Machine-learning estimates for known or invented materials (not simulated directly):

According to ML-DFT-r2SCAN, thallium hexafluorophosphate (TlPF6) (space group Pa-3, No. 205) (at 300 K) has a κ_lat without phonon-isotope scattering of 0.7 W/(m K).
According to ML-r²SCAN on a learned potential's paths, B migration by the interstitial mechanism in ScNi4B4 (space group P42/nmc) (path: the easiest) has a migration energy of 0.8 eV.